Output of a DFT surrogate for possibly hypothetical materials:

1. AgCrY2C (space group P4/mmm, #123): ML-r2SCAN imaginary part of the interband dielectric function at 2 eV 12.3
2. Y2CBrH (space group C2/c, #15): ML-r2SCAN+rVV10 net spin moment 0.000 μ_B/atom